Estimates, from a fitted model

ML-estimated incompressibility [GPa]:
Sc$_{6}$NiO$_{2}$ is 104
NdIn₂Si₂ is 70
YAu$_{2}$Si$_{2}$ is 123
CrCdF5 is 70
Bi$_{1.2}$In$_{0.8}$S$_{3}$ is 42.9
KOs$_{2}$P$_{2}$ is 62
B$_{0.67}$C$_{0.38}$N$_{0.62}$ is 363
SbF5 is 14.2